Estimates, from a fitted model

Lab notebook, p. 12: hexagonal KBC (space group No. 194), ML-estimated dielectric constant = 14.7
Lab notebook, p. 12: BaTi2PbO6, ML-estimated dielectric constant = 218
Lab notebook, p. 12: AlIn2N3, ML-estimated dielectric constant = 10.1